Surrogate-model predictions

At the ML-predicted r2SCAN+rVV10 level, Pbam Ru5Si3(010) on P6/mmm NbB2(11-20) shows an interfacial work of separation of 4.3 J/m².
At the ML-predicted r2SCAN+rVV10 level, ScGe2(010)/Pb(110) shows an interfacial work of separation of 1.3 J/m².
According to ML-predicted r2SCAN+rVV10, NbGa3(001)/hexagonal La(0001) has an interfacial work of separation of 2.6 J/m².
According to ML-predicted r2SCAN+rVV10, Co2FeAl(111)/KH(100) (remark: this method failed a lab check: work of separation) has an interfacial work of separation of 1.1 J/m².
At the ML-predicted r2SCAN+rVV10 level, Pm-3m MgAu(111) on Pm-3m SrTiO3(110) (remark: this method failed a lab check: work of separation) shows an interfacial work of separation of 1.1 J/m².
At the ML-predicted r2SCAN+rVV10 level, Ti5Al2C3(0001)/Ga2Te5(100) (remark: this method failed a lab check: work of separation) shows an interfacial work of separation of 2.8 J/m².
According to ML-predicted r2SCAN+rVV10, Bi2O2Se(101)/In2Si2O7(110) has an interfacial work of separation of 0.6 J/m².
According to ML-predicted r2SCAN+rVV10, Ni3Sn4(001)/PtSn2(110) has an interfacial work of separation of 1.5 J/m².